Surrogate-model predictions

ML-r2SCAN+rVV10 predicts that Cu3TiP2 (P6/mmm) has a ΔH_f of -0.34 eV/atom.
ML-r2SCANh predicts that Tl32O47Se (C2) has a ΔH_f of -0.78 eV/atom.
ML-r2SCAN+rVV10 predicts that Ca3Al2Ge7Pb7F54 (Cmme) has a ΔH_f of -3.02 eV/atom.
ML-r2SCAN+rVV10 predicts that C18H42B20 (P-1) has a ΔH_f of -0.07 eV/atom.